Estimated by a model fitted to DFT

| formula | space group | system | method | remark | result |
|---|---|---|---|---|---|
| HfO2 | Pca21 | F interstitial beside Nb substituting for Hf | estimated HSE06 | shallow levels aren't counted | transition level above valence band (-4/-5) 5.92 eV |
| wurtzite ZnO | - | complex of an Ag_Zn substitution and a C atom at an interstitial site | estimated HSE06 | shallow levels aren't counted | energy of the +1/0 transition above the valence band top 1.65 eV |